Approximate values from a learned model for known or invented materials

ML-r²SCAN+rVV10 run on non-crystalline B-Mo (28 at.% Mo, balance B, ρ = 1.972 g/cm³) (remark: a learned potential made the glass) finished: Young's modulus = 243 GPa
ML-r²SCAN+rVV10 run on P4/mcc TaTe4(100) on P6/mmm HfB2(11-20) (remark: this method failed a lab check) finished: work of separation = 1.45 J/m²
ML-r2SCAN meta-GGA run on SnYO3F in C2/m, monoclinic finished: hole mass = 5.2 m_e
ML-r²SCAN+rVV10 with HSE06 band edges run on Al2SbAs in I-42d, O on As's site, in the growth that favours it most (remark: further charges may be stable) finished: formation energy with Fermi level in mid gap = 2.85 eV
ML-r²SCAN+rVV10 with HSE06 band edges run on Os(0001)/quartz-structured GeO2(0001) interface finished: electron barrier = 0.94 eV
ML-r2SCAN meta-GGA run on HfPtIn in P-62m finished: estimated band gap = 0.00 eV
ML-r²SCAN+rVV10 run on CdBeBa2Te4S in P-1, triclinic, (112) facet finished: ionization energy = 4.72 eV
ML-r2SCAN meta-GGA run on Dy3Al2FeGe2 in Pmmm, Al and Ge on each other's sites, charge: 0 finished: energy to exchange two nearby atoms = 0.58 eV
ML-r2SCAN meta-GGA run on RbInGe2O6 in C2/c finished: shear modulus = 46.9 GPa
ML-HSE06 + spin-orbit coupling run on In0.25Ga0.75As0.25P0.75/GaAs on Al0.5625Ga0.4375P(001) (remark: this method failed a lab check) finished: electron barrier from the first layer into the second = -0.04 eV
ML-r²SCAN+rVV10 run on non-crystalline Si-Zn-B-O (cation ratio Si:Zn:B = 46:38:16) (remark: a learned potential made the glass) finished: density = 3.19 g/cm³
ML-HSE06 hybrid DFT run on non-crystalline Se-Si (44 at.% Si, balance Se) (remark: a learned potential made the glass) finished: estimated gap without tail states = 2.64 eV
ML-r2SCAN meta-GGA run on a-W-Mo-La (19 at.% Mo and 10 at.% La, balance W) (remark: a learned potential made the glass; the modulus is about 15% above a fully relaxed glass's) finished: Young's modulus = 141 GPa
ML-r²SCAN+rVV10 run on lanthanum triiodide in P63/mmc, hexagonal finished: energy of formation = -1.68 eV/atom
ML-HSE06 hybrid DFT run on IrBa2O4 in I4/mmm, tetragonal finished: estimated band gap = 0.00 eV
ML-r²SCAN+rVV10 with HSE06 band edges run on Re(0001)/Si-terminated La2SiO5(010) interface finished: electron barrier = 2.16 eV